A fitted model's guesses for materials that may not exist (not simulated directly):

| Crystal | Symmetry | Method | Result |
|---|---|---|---|
| monoclinic Y2SbO5 | P21/c | ML-HSE06, on the structure from r2SCAN | ε∞ (HSE06) 4.2 |
| orthorhombic Hf4CeSn3O16 | Immm | ML-r2SCAN | ΔHf -3.0 eV/atom |